| Crystal | Space group | Case | Theory | Remark | Result |
|---|---|---|---|---|---|
| amorphous Al61B33Si6 oxynitride with 10% N | - | - | ML-r2SCAN+rVV10 | a learned potential made the glass | formation energy per atom -2.77 eV per atom |
| HgMg2Se3 | Cc, #9 | neutral point defect V_Se, Se-rich | ML-HSE06 | - | defect formation energy 2.43 eV |
| β-gallia-type Al2O3(100)/CuZn(110) interface | - | - | ML-r2SCAN+rVV10 with HSE06 band edges | - | n-type barrier height 3.01 eV |
| P4/nmm LaOCl(001)/R-3m KNdS2(10-14) interface | - | - | ML-r2SCAN+rVV10 | this method failed a lab check | interface separation energy 0.47 J m⁻² |
| SnFr2As2 | Ibam, #72 | - | ML-r2SCAN+rVV10 | - | shear modulus μ 6.3 GPa |
| Nb2SrPb3O9 | P6_3/mmc, #194 | - | ML-HSE06 | - | predicted E_g 3.63 eV |
| Mo2MgLa4O12(10-1) surface | P-1, #2 | - | an ML model of the study of adsorption in HSE06 (starting from r2SCAN's structures) | - | adsorption energy E_ads of OH calculated with the HSE06 hybrid functional -0.68 eV |
| ThNa2K2O4 | C2/m, #12 | - | ML-DD-r2SCANH with spin-orbit coupling | - | predicted E_g 5.33 eV |
| WCs2O2Cl2F2 | Imm2, #44 | - | ML-r2SCAN | - | electron effective mass m* 6.8 m_e |
| a-Ti0.52Hf0.42In0.06O1.97 | - | - | ML-r2SCAN+rVV10 | a learned potential made the glass | Young's modulus (Y) 133 GPa |
| CsK3Be4Ge4O14 | P3m1 | - | ML-HSE06 | - | clamped-ion dielectric permittivity ε(∞) 2.67 |
| Ge2(CN2)N2 | Aea2 | Ge on N's site | ML-HSE06 | further charges may be stable | (-/0) CTL above the VBM 2.85 eV |
| Sc4Ca12Si9Ge3N4 | C2/m, #12 | - | ML-PBEsol | - | resistivity ρ at 300 K 91 μΩ-cm |
| MgSTe (Te fraction 0.625)–GaSb heterointerface on Zn0.625Cd0.375Se(001) | - | - | ML-HSE06 + spin-orbit coupling | this method failed a lab check | valence-band edge of the first layer above that of the second layer -1.64 eV |
| a-Ge0.26Si0.15As0.15Se0.44 | - | - | an ML model of a learned potential | - | volumetric mass density 4.09 g/cc |
| MgS6 | Pbca, #61 | - | ML-r2SCAN+rVV10 | - | hole mass 1.79 m_e |
| CrBi2InS6 | C2/c, #15 | - | ML-r2SCAN | - | predicted E_g 1.22 eV |
| Au3BSn2 | Imm2, #44 | - | ML-r2SCAN | - | shear modulus μ 23.6 GPa |
| amorphous Se42S58 | - | - | ML-r2SCAN+D3 | a learned potential made the glass | predicted E_g excluding tail states 2.08 eV |
| ScAl3/AlGaSb2(110) metal-semiconductor junction | - | - | ML-r2SCAN | - | interface energy per unit area 0.87 J m⁻² |
| Mo2B/AlGaN2(10-10) metal-semiconductor junction | - | - | ML-r2SCAN with HSE06 band edges | this method failed a lab check | n-type barrier height 1.67 eV |
| Sc3Cr7NiW3O22 | Cmc21 | (010) surface | ML-r2SCAN+U | - | surface energy σ 1.52 J m⁻² |
| V5Si3/In2AsP(001) metal-semiconductor junction | - | - | ML-r2SCAN with HSE06 band edges | this method failed a lab check | n-type barrier height -0.01 eV |
| CuSe2/SiGe(110) metal-semiconductor junction | - | - | ML-r2SCAN with HSE06 band edges | this method failed a lab check | n-type barrier height 0.52 eV |